Estimates from a network trained on simulations for materials that may not exist:

formula, symmetry, functional, electrical resistivity at 300 K [uOhm cm]
MgPd5Au6, Cmmm, ML-DFT (PBEsol), 4.63
RbPd2Si2, I4/mmm, ML-DFT (PBEsol), 24.3
V4Mo3Rh, Pmm2, ML-DFT (r2SCAN), 15.7
Fe4Bi3SbTe6, Pm, ML-DFT (r2SCAN), 116
HfPd2Sc3, C2/m, ML-DFT (r2SCAN), 91
Y3Ga3Ge3Ir4Pt, I4/mmm, ML-DFT (r2SCAN), 45.9
Sr3In11, Immm, ML-DFT (r2SCAN), 38.1
LiSe2, Immm, ML-DFT (r2SCAN), 33.5
Ru5InSi, P4/mmm, ML-PBEsol with spin–orbit coupling, 42.8
U2W, P6/mmm, ML-DFT (r2SCAN), 56
NaGaSn, F-43m, ML-DFT (r2SCAN), 55
Ho4TiCdS3, Cmcm, ML-DFT (r2SCAN), 71
Ca2ScCu7P3, I-4m2, ML-DFT (PBEsol), 19.4
FeP, P6/mmm, ML-DFT (PBEsol), 37.2
CaDy3Zn6Ga8Cu4Ge2, P4mm, ML-DFT (r2SCAN), 16.9
Hf2TiN, P4/mmm, ML-DFT (r2SCAN), 32.1